# ML estimates for possibly hypothetical materials (not first-principles results)

Compound	Method	Interface energy [J/m²]
NbRh3/ZnTe (001) interface	ML-r2SCAN	1.00
Cr3Ga on GaP(110)	ML-r2SCAN	1.51
TaPt2 on InP(001)	ML-r2SCAN	0.88
PdSi/InAlP2 (110) interface	ML-r2SCAN	0.79
Lu/GaN (000-1) interface	ML-r2SCAN	-3.98
VNi2/CdZnTe2 (110) interface	ML-r2SCAN	1.24
IrSn/6H-SiC (000-1) interface	ML-r2SCAN	1.13
TaSn2/3C-SiC (110) interface	ML-r2SCAN	2.28
Ni3Sn4/N-terminated diamond (100) interface	ML-r2SCAN	3.69
CrB/In2AsP (001) interface	ML-r2SCAN	1.85
LuSi on CdSe(0001)	ML-r2SCAN	-1.22
La4Rh3 on AlGaAs2(110)	ML-r2SCAN	-0.89
HfPt3/SiGe (110) interface	ML-r2SCAN	0.72
LaB6 on AlSb(110)	ML-r2SCAN	1.26
Hf2Cu/GaAs (100) interface	ML-r2SCAN	-0.08
VIr3/H-terminated diamond (100) interface	ML-r2SCAN	3.01